Approximate values from a learned model (not first-principles results)

Q: What does ML-r²SCAN+rVV10 with HSE06 band edges give for a L12 Ni3Si (110)/rhombohedral GeSb2Te4 (0001) Schottky contact (remark: this method failed a lab check)?
A: The n-type Schottky barrier is 0.08 eV.

Q: What does ML-r²SCAN+rVV10 with HSE06 band edges give for Pm-3m CoAl(111) on Cm ScAl3N4(010) [wurtzite (11-20)] (remark: this method failed a lab check)?
A: The n-type Schottky barrier is 2.32 eV.

Q: What does ML-r²SCAN+rVV10 with HSE06 band edges give for a tetragonal Ta2B (001)/tetragonal SnF4 (001) Schottky contact (remark: this method failed a lab check)?
A: The n-type Schottky barrier is 0.00 eV.

Q: What does ML-r²SCAN+rVV10 with HSE06 band edges give for a 3C-Ag (100)/cubic YN (100) Schottky contact (remark: this method failed a lab check)?
A: The n-type Schottky barrier is -0.06 eV.

Q: What does ML-r²SCAN+rVV10 with HSE06 band edges give for an orthorhombic Cu2SnTe3 (101)/hexagonal WSe2 (0001) Schottky contact (remark: this method failed a lab check)?
A: The n-type Schottky barrier is 0.72 eV.

Task: estimate the ML-r²SCAN+rVV10 with HSE06 band edges result for a 413 MAX phase AlTi4N3 (0001)/cubic K2PtCl6 (110) Schottky contact (remark: this method failed a lab check).
Answer: n-type Schottky barrier 0.39 eV

Task: estimate the ML-r²SCAN+rVV10 with HSE06 band edges result for a hexagonal Ta2AlC (0001)/hexagonal SrP (10-10) Schottky contact (remark: this method failed a lab check).
Answer: n-type Schottky barrier 0.23 eV

Task: estimate the ML-r²SCAN+rVV10 with HSE06 band edges result for a MgCu2-type ZrW2 (110)/orthorhombic InPO4 (112) Schottky contact (remark: this method failed a lab check).
Answer: n-type Schottky barrier 0.75 eV

Q: What does ML-r²SCAN+rVV10 with HSE06 band edges give for a body-centered cubic Ta (100)/cubic Cs2SnCl6 (100) Schottky contact (remark: this method failed a lab check)?
A: The n-type Schottky barrier is 0.61 eV.

Task: estimate the ML-r²SCAN+rVV10 with HSE06 band edges result for Pm-3m ScPd3(111) on Fm-3m CrN(100) (remark: this method failed a lab check).
Answer: n-type Schottky barrier 0.43 eV

Q: What does ML-r²SCAN+rVV10 with HSE06 band edges give for a tetragonal Hf2Ge (211)/post-perovskite CaPtO3 (110) Schottky contact (remark: this method failed a lab check)?
A: The n-type Schottky barrier is 1.85 eV.

Task: estimate the ML-r²SCAN+rVV10 with HSE06 band edges result for a bcc Cr (110)/cubic SnF3 (100) Schottky contact (remark: this method failed a lab check).
Answer: n-type Schottky barrier 1.16 eV

Q: What does ML-r²SCAN+rVV10 with HSE06 band edges give for a ζ-Fe2N-type W2C (101)/trigonal ZrS2 (0001) Schottky contact (remark: this method failed a lab check)?
A: The n-type Schottky barrier is 0.24 eV.

Q: What does ML-r²SCAN+rVV10 with HSE06 band edges give for a tetragonal CuAl2 (110)/B3 AlSb (110) Schottky contact, coincidence cell 2 (remark: this method failed a lab check)?
A: The n-type Schottky barrier is 0.94 eV.

Task: estimate the ML-r²SCAN+rVV10 with HSE06 band edges result for Fd-3m LaRu2(111) on P42/nmc ZrO2(101) (remark: this method failed a lab check).
Answer: n-type Schottky barrier 1.31 eV

Task: estimate the ML-r²SCAN+rVV10 with HSE06 band edges result for Im-3m Ta(110) on Fm-3m LiI(100) (remark: this method failed a lab check).
Answer: n-type Schottky barrier 1.83 eV

Task: estimate the ML-r²SCAN+rVV10 with HSE06 band edges result for an oP10-CrB4 (001)/tetragonal Cu2WS4 (001) Schottky contact (remark: this method failed a lab check).
Answer: n-type Schottky barrier 0.78 eV

Q: What does ML-r²SCAN+rVV10 with HSE06 band edges give for a monoclinic TaSe3 (10-1)/rhombohedral InSe (0001) Schottky contact, coincidence cell 2 (remark: this method failed a lab check)?
A: The n-type Schottky barrier is 0.45 eV.

Task: estimate the ML-r²SCAN+rVV10 with HSE06 band edges result for a hexagonal MoN (10-10)/monoclinic Zn2V2O7 (110) Schottky contact (remark: this method failed a lab check).
Answer: n-type Schottky barrier 0.29 eV

Q: What does ML-r²SCAN+rVV10 with HSE06 band edges give for Fm-3m ZrN(100) on I41/a CaWO4(101) (remark: this method failed a lab check)?
A: The n-type Schottky barrier is 0.48 eV.

Q: What does ML-r²SCAN+rVV10 with HSE06 band edges give for a cubic LiZn (100)/α-NaFeO2-type KBiS2 (10-14) Schottky contact (remark: this method failed a lab check)?
A: The n-type Schottky barrier is -0.26 eV.

Q: What does ML-r²SCAN+rVV10 with HSE06 band edges give for Fddd TiSi2(001) on R-3m CuRhO2(01-12) (remark: this method failed a lab check)?
A: The n-type Schottky barrier is 1.07 eV.

Q: What does ML-r²SCAN+rVV10 with HSE06 band edges give for a MAX-phase Zr2InN (0001)/tetragonal CaO2 (001) Schottky contact (remark: this method failed a lab check)?
A: The n-type Schottky barrier is 2.74 eV.

Q: What does ML-r²SCAN+rVV10 with HSE06 band edges give for a tetragonal MoSi2 (001)/hexagonal MoSe2 (0001) Schottky contact (remark: this method failed a lab check)?
A: The n-type Schottky barrier is 0.60 eV.